glassy As-Te-Se-Ge (32 at.% Te, 22 at.% Se and 14 at.% Ge, balance As); an ML model of a learned potential; mass density (ρ): 4.80 g/cm3
glassy Si-La-Ta-O (cation ratio Si:La:Ta = 64:24:12); an ML model of a learned potential; mass density (ρ): 3.89 g/cm3
amorphous Ce47Ta30Se23 oxide; an ML model of a learned potential; mass density (ρ): 4.87 g/cm3
amorphous Sr61Si30Sc9 oxide; an ML model of a learned potential; mass density (ρ): 3.92 g/cm3
glassy Ta-Ti-O (cation ratio Ta:Ti = 73:27); an ML model of a learned potential; mass density (ρ): 5.83 g/cm3
amorphous Ge6Sb10Te84; an ML model of a learned potential; mass density (ρ): 5.85 g/cm3
amorphous Si44Se56; an ML model of a learned potential; mass density (ρ): 3.11 g/cm3
amorphous La46Si44Ho10 oxide; an ML model of a learned potential; mass density (ρ): 4.82 g/cm3
glassy Ge-Te-Ga (36 at.% Te and 22 at.% Ga, balance Ge); an ML model of a learned potential; mass density (ρ): 5.10 g/cm3
glassy Ga34.1Al6.6Sc3.1O37.7N18.6; an ML model of a learned potential; mass density (ρ): 4.20 g/cm3
glassy Te-Se-Ge-S (15 at.% Se, 14 at.% Ge and 10 at.% S, balance Te); an ML model of a learned potential; mass density (ρ): 4.98 g/cm3
glassy Te-Ga-As (26 at.% Ga and 14 at.% As, balance Te); an ML model of a learned potential; mass density (ρ): 5.21 g/cm3
glassy Te-Se-Ge-Sb (37 at.% Se, 15 at.% Ge and 10 at.% Sb, balance Te); an ML model of a learned potential; mass density (ρ): 4.95 g/cm3
glassy Zn-Si-Y-O (cation ratio Zn:Si:Y = 50:41:9); an ML model of a learned potential; mass density (ρ): 3.46 g/cm3
amorphous Si71Ca29 oxynitride with 14% N; an ML model of a learned potential; mass density (ρ): 2.74 g/cm3
amorphous Ta74Sc26 oxynitride with 23% N; an ML model of a learned potential; mass density (ρ): 6.09 g/cm3
amorphous Si96Sc4 oxide; an ML model of a learned potential; mass density (ρ): 2.21 g/cm3
glassy Al16Sr15.6Ta9.4O50.7N8.3; an ML model of a learned potential; mass density (ρ): 4.81 g/cm3
glassy Al-Si-Mg-O (cation ratio Al:Si:Mg = 59:26:15); an ML model of a learned potential; mass density (ρ): 2.71 g/cm3
amorphous V55Ge45 oxynitride with 34% N; an ML model of a learned potential; mass density (ρ): 4.16 g/cm3
glassy Se-Ge-Te (38 at.% Ge and 13 at.% Te, balance Se); an ML model of a learned potential; mass density (ρ): 4.50 g/cm3
glassy Si20.8Y18.4O43.7N17; an ML model of a learned potential; mass density (ρ): 4.01 g/cm3
glassy Al-Si-La-O (cation ratio Al:Si:La = 65:28:7); an ML model of a learned potential; mass density (ρ): 3.01 g/cm3
amorphous Ge17Si7S76; an ML model of a learned potential; mass density (ρ): 2.08 g/cm3
amorphous Mg38La37Sb25 oxide; an ML model of a learned potential; mass density (ρ): 4.94 g/cm3
glassy Se-Ga (35 at.% Ga, balance Se); an ML model of a learned potential; mass density (ρ): 4.47 g/cm3
glassy Si18.8La15.2Y4Al2O41.4N18.6; an ML model of a learned potential; mass density (ρ): 4.66 g/cm3
glassy Si25.8La7.4Ti3.7O49.2N13.9; an ML model of a learned potential; mass density (ρ): 3.48 g/cm3
glassy Si-Mg-O (cation ratio Si:Mg = 56:44); an ML model of a learned potential; mass density (ρ): 2.54 g/cm3
amorphous As9Sb8Se48Te35; an ML model of a learned potential; mass density (ρ): 5.05 g/cm3
amorphous Ge35Te33S32; an ML model of a learned potential; mass density (ρ): 4.20 g/cm3
glassy Si21.9Sc10Ti5Y1.5O42.5N19.1; an ML model of a learned potential; mass density (ρ): 3.16 g/cm3